# Neural-network predictions for possibly hypothetical materials

a-C:H (51 at.% C and 49 at.% H, ρ = 1.830 g/cm³); ML-r²SCAN+rVV10 (remark: a learned potential made the glass); formation energy 0.12 eV/atom
a-Y20.1P8.8La7.7O63.5; ML-r²SCAN+rVV10 (remark: a learned potential made the glass); formation energy -3.57 eV/atom
a-Hf12.3Al11.6Ti11.3O64.7; ML-r²SCAN+rVV10 (remark: a learned potential made the glass); formation energy -3.44 eV/atom
a-La19.8Ti10.6Ge6.2O63.4; ML-r²SCAN+rVV10 (remark: a learned potential made the glass); formation energy -3.34 eV/atom
amorphous Sn89Hf11 oxide; ML-r²SCAN+rVV10 (remark: a learned potential made the glass); formation energy -1.94 eV/atom
a-Al21.5Si6.5Ti4.7W3.2O64.2; ML-r²SCAN+rVV10 (remark: a learned potential made the glass); formation energy -3.04 eV/atom
amorphous Mg90Bi8Ta2 oxide; ML-r²SCAN+rVV10 (remark: a learned potential made the glass); formation energy -2.68 eV/atom
FeNiCo metallic glass (atomic ratio Fe:Ni:Co = 42:37:21); ML-DFT-r2SCAN (remark: a learned potential made the glass); formation energy 0.05 eV/atom
a-Te26.5Nb5.8O67.6; ML-r²SCAN+rVV10 (remark: a learned potential made the glass); formation energy -1.44 eV/atom
a-Si–Zr–B–O–N (17.1 at.% Si, 12.7 at.% Zr, 10 at.% B, 31.3 at.% O and 28.9 at.% N); ML-r²SCAN+rVV10 (remark: a learned potential made the glass); formation energy -2.12 eV/atom
amorphous Bi68Sr27Ba5 oxide; ML-r²SCAN+rVV10 (remark: a learned potential made the glass); formation energy -1.75 eV/atom
a-In24.6Al5.5Sn4.7Ga4.3O60.9; ML-r²SCAN+rVV10 (remark: a learned potential made the glass); formation energy -1.99 eV/atom
a-Si–Al–B–O–N (23.8 at.% Si, 11.2 at.% Al, 2.2 at.% B, 52.7 at.% O and 10 at.% N); ML-r²SCAN+rVV10 (remark: a learned potential made the glass); formation energy -2.63 eV/atom
a-Si18.8B11Al4.1Mg2.9O63.2; ML-r²SCAN+rVV10 (remark: a learned potential made the glass); formation energy -2.86 eV/atom
a-AgTeSe (atomic ratio Ag:Te:Se = 19:67:14); ML-r²SCAN+rVV10 (remark: a learned potential made the glass); formation energy 0.07 eV/atom
ZrFeCa metallic glass (atomic ratio Zr:Fe:Ca = 84:13:3); ML-DFT-r2SCAN (remark: a learned potential made the glass); formation energy 0.13 eV/atom
FeCoB metallic glass (atomic ratio Fe:Co:B = 37:35:28); ML-DFT-r2SCAN (remark: a learned potential made the glass); formation energy -0.02 eV/atom
amorphous Si64Al36 oxynitride with 43% N; ML-r²SCAN+rVV10 (remark: a learned potential made the glass); formation energy -2.15 eV/atom
a-Ta26Mg4.6O69.5; ML-r²SCAN+rVV10 (remark: a learned potential made the glass); formation energy -3.04 eV/atom
amorphous Ta88Bi12 oxide; ML-r²SCAN+rVV10 (remark: a learned potential made the glass); formation energy -2.89 eV/atom
a-Si20Ca15.7Al3.5O60.9; ML-r²SCAN+rVV10 (remark: a learned potential made the glass); formation energy -3.20 eV/atom
amorphous Ge21As26In14Se39; ML-r²SCAN+rVV10 (remark: a learned potential made the glass); formation energy -0.19 eV/atom
FeWScP metallic glass (atomic ratio Fe:W:Sc:P = 42:18:13:27); ML-DFT-r2SCAN (remark: a learned potential made the glass); formation energy -0.28 eV/atom
a-AlCN (atomic ratio Al:C:N = 71:15:14, ρ = 2.582 g/cm³); ML-r²SCAN+rVV10 (remark: a learned potential made the glass); formation energy -0.17 eV/atom